Estimates for ideal, clean interfaces

At the ML-r2SCAN+rVV10 level, Pm-3m HoTl(100) grown on P-6m2 NbN(10-10) shows a separation work of 3.23 J m⁻².
According to ML-r2SCAN+rVV10, Pmn2_1 Cu2MgSiS4(010) grown on P6_3/m AcCl3(10-10) has a separation work of 0.27 J m⁻².